{"compound": "SrGa3AlThN6", "space_group": "P1", "method": "ML-DFT (PBEsol)", "high-frequency dielectric constant": 6.4}
{"compound": "LaAl3C3", "space_group": "R3m", "method": "ML-r2SCAN meta-GGA", "ΔHf [eV atom⁻¹]": -0.2}
{"compound": "AlSi", "space_group": "Pnma", "system": "(010) surface", "method": "ML-RPBE", "OH adsorption energy (RPBE) [eV]": -1.1}
{"compound": "β-Al0.5In0.25Ga1.25O3/β-Al0.5Ga1.5O3 on a (010) β-Al0.5Ga1.5O3 substrate", "method": "an ML model of a dielectric-dependent hybrid with spin–orbit coupling", "remark": "this method failed a lab check", "valence band discontinuity ΔEv (positive if higher in β-Al0.5In0.25Ga1.25O3) [eV]": 0.1}
{"compound": "Zr7CrNiP6", "space_group": "Fmm2", "method": "ML-r2SCAN meta-GGA", "ρ(300 K) [uOhm cm]": 85}
{"compound": "Y14Si9SnO41", "space_group": "I-4", "system": "Y on Si's site", "method": "ML-DD-RSH-CAM", "remark": "further charges may be stable", "ε(−/0) − Ev [eV]": 2.5}
{"compound": "CsTcO4 (cesium pertechnetate)", "space_group": "F-43m", "method": "ML-PBE0", "high-frequency dielectric constant": 2.2}
{"compound": "Ta3Co on amorphous ZrO2 with 7 O/nm² between them", "method": "ML-r2SCAN meta-GGA", "remark": "a learned potential made the glass", "work of separation W_sep without relaxation [J m-2]": 3.1}
{"compound": "K2Na2ZnCd3P8", "space_group": "P-1", "method": "ML-r2SCAN meta-GGA", "electron effective mass m* [mₑ]": 0.5}
{"compound": "In0.5625Ga0.4375As/In0.5Ga0.5As0.4375Sb0.5625 on a (110) InAs0.9375Sb0.0625 substrate", "method": "ML-HSE06 with spin–orbit coupling", "remark": "this method failed a lab check", "valence band discontinuity ΔEv (positive if higher in In0.5625Ga0.4375As) [eV]": -0.3}
{"compound": "melt-quenched amorphous As26Ge25Sb16Se33", "method": "ML-r²SCAN+rVV10", "remark": "a learned potential made the glass", "mass density (ρ) [g/cc]": 5.0}
{"compound": "RbPaF6", "space_group": "P42/mcm", "system": "(001) surface, from the bulk band edges", "method": "ML-HSE06 hybrid DFT", "ionisation energy [eV]": 9.3}
{"compound": "ScNi2Sn3", "space_group": "I4/mmm", "method": "ML-DFT (PBEsol)", "ρ(300 K) [uOhm cm]": 27}
{"compound": "Nb3Lu on amorphous ZrO2", "method": "ML-r2SCAN meta-GGA", "remark": "a learned potential made the glass; this method failed a lab check", "WF_eff [eV]": 3.7}
{"compound": "Cu7Hg6", "space_group": "I-43m", "method": "ML-r2SCAN meta-GGA", "shear modulus [GPa]": 24}
{"compound": "amorphous Zn55Zr16Te15Ge14 oxide", "method": "ML-r²SCAN+rVV10", "remark": "a learned potential made the glass", "mass density (ρ) [g/cc]": 5.4}
{"compound": "Ra2Cu(PO4)2", "space_group": "C2/m", "method": "ML-r2SCAN meta-GGA", "ΔHf [eV atom⁻¹]": -2.7}
{"compound": "melt-quenched amorphous As40B34Se20Te6", "method": "ML-r²SCAN with HSE06's shift", "remark": "a learned potential made the glass; this method failed a lab check", "predicted Tauc gap [eV]": 1.5}
{"compound": "Al10Sb3As3S6", "space_group": "P-421m", "method": "ML-DD-r²SCANH with spin-orbit coupling", "predicted band gap Eg [eV]": 1.9}
{"compound": "Cu2Al2Se3S", "space_group": "C2", "system": "Mg on Al's site", "method": "an ML model of the study of a defect (r²SCAN, against HSE06's band edges)", "remark": "further charges may be stable", "defect formation energy E_f (EF at midgap, most favorable chemical potentials) [eV]": 0.0}
{"compound": "Mo in Rh at 650 K", "method": "ML-r2SCAN meta-GGA", "free energy change per solute atom on segregation from the bulk to grain boundaries [eV]": -0.2}
{"compound": "MnCd3S4", "space_group": "Pm", "method": "ML-GW (G0W0 from r²SCAN)", "predicted band gap Eg [eV]": 2.4}
{"compound": "InS2O5Br", "space_group": "C2221", "system": "at 300 K", "method": "ML-r2SCAN meta-GGA", "kL (no isotope scattering) [W/m·K]": 0.9}
{"compound": "YGeTe", "space_group": "P4/nmm", "system": "(103) surface", "method": "ML-r²SCAN+rVV10", "work function φ [eV]": 4.4}